ML-r2SCAN with HSE06's shift gives amorphous S45Si55 (remark: a learned potential made the glass; this method failed a lab check) a predicted E_Tauc of 2.11 eV.

ML-HSE06 with spin–orbit coupling predicts that GaAs0.125P0.875/In0.5625Al0.4375As0.0625P0.9375 on GaAs(001) (remark: this method failed a lab check) has a conduction band offset of In0.5625Al0.4375As0.0625P0.9375 with respect to GaAs0.125P0.875 of 0.15 eV.

ML-r²SCAN gives TmCuAgIn (111) (F-43m, cubic) a surface energy of 1.32 J/m².

ML-r2SCAN+rVV10 with HSE06 band edges gives K2HgO2(001) on top of Ge(110) a valence band offset of K2HgO2 with respect to Ge of -0.70 eV.

ML-r2SCAN+rVV10 predicts that amorphous Ge20Si11S43Se26 (remark: a learned potential made the glass) has a density ρ of 2.90 g/cc.

ML-r²SCAN gives LuBiHf2O7 (Cc, monoclinic) (temperature: 300) a κ_L (avg., isotopically pure, 300 K, r2SCAN-BTE) of 1.26 W m⁻¹ K⁻¹.

ML-r²SCAN gives TbWO4Br (01-1) (P-1, triclinic) a surface energy of 0.44 J/m².

ML-r²SCAN predicts that the a-SiO2/a-HfO2 heterostructure with a ternary oxide interlayer of 75 cation% Mg and 25 cation% P (remark: a learned potential made the glass; this method failed a lab check; the HfO2 is largely crystalline) has a V_t shift of -0.314 V.